Estimates, from a fitted model

Columns: ML-estimated band gap [eV]; ML-estimated Debye characteristic temperature [K]; ML-estimated volume modulus [GPa]
BaMg2Nd4O24W5: 3.84 367 123
MgP2Se4 (P42/mbc, tetragonal): 1.92 203 25.6
Ba3Ge2K2S8 (C2, monoclinic): 3.37 211 26.7
Dy2Na2O10Ti3: 3.40 533 149
O4SeSrZn4: 2.71 350 93
CoSb0.2Bi0.8O3 (P4mm): 2.03 318 94
Mn7AgO12: 1.37 489 174
BaSb2Sn: 0.17 184 38.0
CuGa0.85In0.15S2 (I-42d, tetragonal): 2.27 334 86
BaCrP2S7: 1.92 235 27.3
Ba3Mn2O16P4: 4.00 353 62
InLiTa2Te6 (P-31c, trigonal): 0.33 153 30.9
B3Na8P6Rb: 2.36 271 21.9
AgPdS3Sm: 1.41 230 72
Lu2Fe0.9Be0.1S4: 1.73 270 78
FH6O4Sc: 6.82 437 33.1